Learned estimates of DFT results.

ScHf electrode on a-ZrO2
functional: ML-DFT-r2SCAN
remark: a learned potential made the glass
unrelaxed work of separation: 4.71 J/m²

TaZn on amorphous SiO2
functional: ML-DFT-r2SCAN
remark: a learned potential made the glass
unrelaxed work of separation: 0.57 J/m²

Ni3La electrode on a-HfO2
functional: ML-DFT-r2SCAN
remark: a learned potential made the glass
unrelaxed work of separation: 2.49 J/m²

crystalline Zr3ScC4 on amorphous SiO2
functional: ML-DFT-r2SCAN
remark: a learned potential made the glass
unrelaxed work of separation: 2.71 J/m²

W3Ir on amorphous HfO2 with 7 O/nm² between them
functional: ML-DFT-r2SCAN
remark: a learned potential made the glass
unrelaxed work of separation: 2.62 J/m²

CrRh electrode on a-SiO2
functional: ML-DFT-r2SCAN
remark: a learned potential made the glass
unrelaxed work of separation: 0.96 J/m²

largely disordered GaAl on amorphous ZrO2 with 4.5 O/nm² between them
functional: ML-DFT-r2SCAN
remark: a learned potential made the glass
unrelaxed work of separation: 3.44 J/m²

crystalline Os3Ru on amorphous Al2O3
functional: ML-DFT-r2SCAN
remark: a learned potential made the glass
unrelaxed work of separation: 1.38 J/m²

NiCa electrode on a-Al2O3
functional: ML-DFT-r2SCAN
remark: a learned potential made the glass
unrelaxed work of separation: 2.14 J/m²

Cr3Ni electrode on a-HfO2
functional: ML-DFT-r2SCAN
remark: a learned potential made the glass
unrelaxed work of separation: 2.77 J/m²

largely disordered AlY electrode on a-HfSiO4
functional: ML-DFT-r2SCAN
remark: a learned potential made the glass
unrelaxed work of separation: 2.75 J/m²

CoPd electrode on a-ZrO2
functional: ML-DFT-r2SCAN
remark: a learned potential made the glass
unrelaxed work of separation: 1.35 J/m²